Estimates, from a fitted model

compound | ML-estimated volume per atom [Å³]
Rb2TeW2O6: 20.1
ZrIrIn: 18.97
Zr4Ge7Co4: 15.48
Sr2Al3Ir: 22.9
Eu2Sb2O7: 13.45
BaGa2Cd2: 25.0
AgMg2Al0.95Bi0.05Se4: 25.2
TmMgO4 (I41/amd, #141): 11.39
Se6Cl2O11: 16.62
LiEu3F10: 12.63
(NH4)2NaGaF6: 8.50
Ba3Sn2TeO9: 14.93
SrIr4Sb10Pb2: 24.5
AsIrTi: 16.15
B2C4PdN4O4: 16.06
Cs7Sr4N45 (P-1, #2): 17.91